Machine-learning estimates, not calculations

We ran ML-predicted HSE06 on Sc on Ga's site next to Ta on Ga's site in wurtzite GaN and found that its binding energy of the pair in charge state +2 is 0.17 eV. We ran ML-estimated HSE06 on C substituting for Ge beside Be substituting for Ge in α-Ge and found that its binding energy with the Fermi level at the conduction band's bottom is 0.05 eV. We ran ML-predicted HSE06 on the Fe_Si-S_O complex in α-quartz SiO2 and found that its binding energy associated with Fe_Si(0) + S_O(0) → Fe_Si–S_O(0) is 1.8 eV. We ran ML-HSE06 on a defect pair of a substitutional Bi impurity and a vanadium interstitial in diamond cubic Si and found that its association energy (neutral pair from neutral constituents, isolated defects minus complex) is 0.55 eV. When Li on Al's site next to Li on Al's site in sapphire (Al2O3) is calculated with ML-estimated HSE06, the energy lowering upon pairing, Li_Al(0) + Li_Al(+1) → Li_Al–Li_Al(+1) is 1.21 eV. When Hf at a site normally held by O as a nearest neighbour of Ag on the Hf sublattice in monoclinic HfO2 is calculated with ML-predicted HSE06, the binding energy of the neutral pair is 9.81 eV. When a missing arsenic atom beside substitutional niobium on the aluminum sublattice in zinc-blende AlAs is calculated with ML-estimated HSE06, the stabilization energy of the pair in Nb_Al(+1) + v_As(+1) → Nb_Al–v_As(+2) is 0.57 eV. When the Ge_Zr-In_Zr complex in monoclinic ZrO2 in P21/c is calculated with ML-estimated HSE06, the binding energy for E_F pinned at the host's own trapped hole's level is 0.27 eV. When Sc on In's site next to a vacancy of P in zinc-blende InP is calculated with estimated HSE06, the neutral complex dissociation energy is 0.24 eV. When the 1NN complex of one Se atom in place of a host C atom with one Ga atom in place of a host C atom in 4H-SiC is calculated with surrogate HSE06, the binding energy, neutral complex from neutral partners is 1.92 eV. When Ta on the In sublattice as a nearest neighbour of O at an interstitial site in bixbyite In2O3 is calculated with estimated HSE06, the binding energy of the +2 complex is 0.62 eV. When a complex of Sn substituting for Ge and interstitial Co in hexagonal GeO2 is calculated with ML-estimated HSE06, the complex binding energy, Sn_Ge(0) + Co_i(-1) → Sn_Ge–Co_i(-1) is 1.06 eV. We ran surrogate HSE06 on the nearest-neighbour pair of F on the As sublattice and an extra Mn atom between lattice sites in zinc-blende GaAs and found that its energy released by the reaction F_As(0) + Mn_i(+1) → F_As–Mn_i(+1) is 1.14 eV. We ran ML-predicted HSE06 on interstitial Mn next to interstitial vanadium (V, which isn't a vacancy) in Si2N2O in Cmc21 and found that its binding energy E_b (positive means attraction) for Mn_i⁺² + vanadium_i⁺² ⇌ (Mn_i-vanadium_i)⁺⁴ is -1.48 eV. We ran ML-HSE06 on Te on O's site next to interstitial Co in hexagonal La2O3 in P-3m1 and found that its binding energy (positive if they attract) (Te_O(-2) + Co_i(-1) → Te_O–Co_i(-3)) is 0.62 eV. When substitutional Si on the S site and an extra Na atom between lattice sites side by side in molybdenite (MoS2) in P63/mmc is calculated with ML-predicted HSE06, the neutral-state association energy is 1.28 eV. When carbon at an oxygen site paired with a fluorine atom at an interstitial site in cubic CeO2 is calculated with surrogate HSE06, the binding energy (Fermi level at mid-gap) is 1.31 eV. When C occupying one N site in the first coordination shell of one Te atom in place of a host N atom in wurtzite AlN is calculated with ML-HSE06, the complex binding energy, C_N(+1) + Te_N(+1) → C_N–Te_N(+2) is 1.26 eV. When Cl on the O sublattice adjacent to the Co_i defect in β-Ga2O3 is calculated with ML-predicted HSE06, the binding energy (positive if they attract) (Cl_O(+1) + Co_i(+1) → Cl_O–Co_i(+2)) is -0.52 eV. We ran ML-HSE06 on the Cu_Zr-La_Hf pair in HfZrO4 in Pc (an ordered alloy) and found that its complex binding energy for total charge 0 is 1.34 eV. We ran ML-predicted HSE06 on the nearest-neighbour configuration of the Mn interstitial and N at an interstitial site in cubic Y2O3 in Ia-3 and found that its complex binding energy for total charge -1 is 1.08 eV. We ran ML-HSE06 on the W_B-H_i pair in h-BN in P63/mmc and found that its complex binding energy, W_B(+1) + H_i(0) → W_B–H_i(+1) is 3.33 eV.